Learned estimates of DFT results for materials that may not exist (not calculations).

Q: What does ML-r2SCAN meta-GGA give for amorphous Si78Sr22 oxide (remark: a learned potential made the glass)?
A: The predicted band gap (tail states included) is 4.33 eV.

Q: What does ML-r2SCAN on a learned potential's paths give for oxygen hopping between interstitial positions in monoclinic strontium scandium oxide Sr2Sc2O5 [P2_1/c] (ion charge: 2, path: the easiest)?
A: The activation barrier for hopping is 0.96 eV.

Q: What does ML-r2SCAN meta-GGA give for AgBiGe2O6 [C2/c]?
A: The electron effective mass m* is 1.06 mₑ.

Task: estimate the ML model of a learned potential result for gallium-germanium-silicon-selenium glass (10 at.% Ga, 10 at.% Ge, 47 at.% Si and 33 at.% Se).
Answer: density 3.89 g/cm3